Surrogate-model predictions

2H-WS2, Zr on W's site next to interstitial C by ML-estimated HSE06 => binding energy (positive if they attract) (Zr_W(-1) + C_i(+1) → Zr_W–C_i(0)) 2.41 eV